Surrogate-model predictions

Task: estimate the ML-predicted r2SCAN+rVV10 result for Pm-3m YPd3(100) on I-42m Cu2HgSiTe4(001) (remark: this method failed a lab check: work of separation).
Answer: ideal work of separation (W_sep) 1.73 J/m²

Q: What does ML-predicted r2SCAN+rVV10 give for Fm-3m Th(111) on R-3m BaGeF6(11-20) (remark: this method failed a lab check: work of separation)?
A: The ideal work of separation (W_sep) is 1.09 J/m².